ML-r2SCAN gives Al3GaC3 [C2] (at 300 kelvin) a heat capacity weighted anharmonic linewidth percent of frequency of 0.9.

ML-r2SCAN+SOC gives AuIn3O6 [P-1] a valence spin splitting of 0.0 meV.